Estimated by a model fitted to DFT

| Crystal | Symmetry | System | Method | Remark | Ε(0/-1) above the valence band maximum [eV] |
|---|---|---|---|---|---|
| 4H-SiC | P63mc | 1NN complex of the N_Si substitutional defect with the Be_Si substitutional defect | ML-predicted HSE06 | shallow levels aren't counted | 0.69 |